Estimates for ideal, clean interfaces

{"formula": "Pm-3m NbO(110) on Fm-3m LaSe(100)", "xc": "estimated r2SCAN+rVV10", "work of separation per unit area [J/m2]": 1.2}
{"formula": "TiO2(100) [P42/mnm]/tetragonal AcOBr(001)", "xc": "estimated r2SCAN+rVV10", "work of separation per unit area [J/m2]": 0.3}
{"formula": "cubic CoSi(111)/hexagonal HfB2(0001)", "xc": "estimated r2SCAN+rVV10", "work of separation per unit area [J/m2]": 5.4}
{"formula": "I4/mmm Sr3Ti2O7(001) on I41/amd ThCl4(001)", "xc": "estimated r2SCAN+rVV10", "work of separation per unit area [J/m2]": 0.9}
{"formula": "Cmcm ZrTe5(010) on P-3m1 CaMg2Bi2(0001)", "xc": "estimated r2SCAN+rVV10", "remark": "this method failed a lab check: work of separation", "work of separation per unit area [J/m2]": 0.4}
{"formula": "trigonal TiSe2(0001)/orthorhombic PtGe(101)", "xc": "estimated r2SCAN+rVV10", "work of separation per unit area [J/m2]": 0.8}
{"formula": "cubic LaSb(100)/CrB-type TaB(111)", "xc": "estimated r2SCAN+rVV10", "work of separation per unit area [J/m2]": 2.1}
{"formula": "bcc Ta(110)/hexagonal V2AlC(10-10)", "xc": "estimated r2SCAN+rVV10", "work of separation per unit area [J/m2]": 3.6}
{"formula": "cubic Ir(110)/cubic CuCl(110)", "xc": "estimated r2SCAN+rVV10", "remark": "this method failed a lab check: work of separation", "work of separation per unit area [J/m2]": 2}
{"formula": "tetragonal Cs2HgO2(001)/trigonal TiS2(0001)", "xc": "estimated r2SCAN+rVV10", "work of separation per unit area [J/m2]": 0.4}
{"formula": "Fm-3m Co(111) on P-4m2 AlInP2(001) [zincblende (100)]", "xc": "estimated r2SCAN+rVV10", "remark": "this method failed a lab check: work of separation", "work of separation per unit area [J/m2]": 1.8}
{"formula": "P63/mcm Zr5Si3(10-10) on Fd-3m La2Zr2O7(110)", "xc": "estimated r2SCAN+rVV10", "remark": "this method failed a lab check: work of separation", "work of separation per unit area [J/m2]": 1.3}
{"formula": "cubic Sr3SnO(100)/D03 LaMg3(100)", "xc": "estimated r2SCAN+rVV10", "work of separation per unit area [J/m2]": 1.5}
{"formula": "hexagonal YGa2(11-20)/cubic PbS(111)", "xc": "estimated r2SCAN+rVV10", "remark": "this method failed a lab check: work of separation", "work of separation per unit area [J/m2]": 1.1}
{"formula": "hexagonal AlB2(10-11)/MAX-phase Ti2GaN(0001)", "xc": "estimated r2SCAN+rVV10", "work of separation per unit area [J/m2]": 4.7}
{"formula": "rhombohedral Ti8C5(01-12)/δ-NbN(100)", "xc": "estimated r2SCAN+rVV10", "work of separation per unit area [J/m2]": 4.5}
{"formula": "tetragonal TiAl(110)/cubic CdF2(110)", "xc": "estimated r2SCAN+rVV10", "remark": "this method failed a lab check: work of separation", "work of separation per unit area [J/m2]": 1.8}
{"formula": "hexagonal Be(0001)/orthorhombic CaAg(001)", "xc": "estimated r2SCAN+rVV10", "work of separation per unit area [J/m2]": 2.2}
{"formula": "fcc Au(111)/cubic SrTl(110)", "xc": "estimated r2SCAN+rVV10", "work of separation per unit area [J/m2]": 2}
{"formula": "cubic RhSi(111)/hexagonal CuScO2(10-10)", "xc": "estimated r2SCAN+rVV10", "remark": "this method failed a lab check: work of separation", "work of separation per unit area [J/m2]": 1.3}
{"formula": "hexagonal Mg(10-11)/orthorhombic K2Se3(110)", "xc": "estimated r2SCAN+rVV10", "remark": "this method failed a lab check: work of separation", "work of separation per unit area [J/m2]": 1.5}
{"formula": "P63/mmc Lu(10-10) on C2 Ni5Ge3(110)", "xc": "estimated r2SCAN+rVV10", "work of separation per unit area [J/m2]": 4}
{"formula": "cubic CeO2(110)/monoclinic PbTi3O7(100)", "xc": "estimated r2SCAN+rVV10", "work of separation per unit area [J/m2]": 1.5}
{"formula": "P3121 IrGe4(10-10) on Pnma TiB(001)", "xc": "estimated r2SCAN+rVV10", "work of separation per unit area [J/m2]": 3.4}